Within ML-r2SCAN+rVV10, Cs2V6InCu3S12 (space group I-42m, no. 121) is found to have a Young's modulus of 56 GPa.
La3Y3As2Se6 (space group P-421c, no. 114) was studied in ML-r2SCAN+rVV10, where its Young's modulus equals 104 GPa.
Within ML-r²SCAN, huntite-type neodymium gallium borate is found to have a Young's modulus of 177 GPa.
La4AgAl (space group P21/m, no. 11) was studied in ML-r²SCAN, where its Young's modulus equals 39.5 GPa.